Q: What does ML-DFT (r2SCAN) give for a (001) slab of KDy(CO$_{3}$)$_{2}$ in #15 (remark: 4f levels left out)?
A: The IP is 6.7 eV.

Q: What does ML-r2SCAN+rVV10 with HSE06 band edges give for ML BiOBr/1T-TaS$_{2}$ (remark: this method failed a lab check)?
A: The barrier height Φ$_{Bn}$ is 0.4 eV.

Task: estimate the ML-DFT (r2SCAN) result for La$_{24}$Hf$_{6}$As$_{6}$Ir$_{19}$ in #160.
Answer: plasma frequency ω$_{p}$ 1.6 eV

Q: What does ML-DFT (r2SCAN) give for a neutral vacant O site (VO) in C$_{12}$H$_{11}$NO$_{3}$S$_{2}$ in #4 (O-rich)?
A: The defect formation enthalpy ΔH$_{f}$ is 2.0 eV.